Surrogate-model predictions

- cubic ErSb(100) on a hexagonal Zr5Al3C(10-10) substrate: ML-predicted r2SCAN+rVV10 work of separation 1.8 J/m²
- hexagonal MgB2(10-11) on a cubic GaN(100) substrate: ML-predicted r2SCAN+rVV10 (remark: this method failed a lab check: work of separation) work of separation 4 J/m²
- MoSi2-type TaNi2(112) on a cubic LiCl(100) substrate: ML-predicted r2SCAN+rVV10 (remark: this method failed a lab check: work of separation) work of separation 0.6 J/m²
- Pm-3m ScPt(110) on Ia-3 La2O3(110): ML-predicted r2SCAN+rVV10 (remark: this method failed a lab check: work of separation) work of separation 1.4 J/m²
- hexagonal Y5Ge3(0001) on a trigonal BaMg2P2(0001) substrate: ML-predicted r2SCAN+rVV10 (remark: this method failed a lab check: work of separation) work of separation 1.7 J/m²
- TiSi2(001) (Cmcm) on an α-MoB(001) substrate: ML-predicted r2SCAN+rVV10 work of separation 3.4 J/m²
- cubic TiIr3(111) on a cubic HfO2(111) substrate: ML-predicted r2SCAN+rVV10 (remark: this method failed a lab check: work of separation) work of separation 1.5 J/m²
- P4/nmm CuMnAs(001) on P-6m2 WC(11-20): ML-predicted r2SCAN+rVV10 work of separation 3.7 J/m²